# Predictions of a model fitted to DFT for possibly hypothetical materials

compound & symmetry & system & method & formation energy of a close antisite pair [eV] \\
\hline
Ra11In6O3 & #140 & Ra–In antisite pair, charge: 0 & ML-DFT (r2SCAN) & 1.46 \\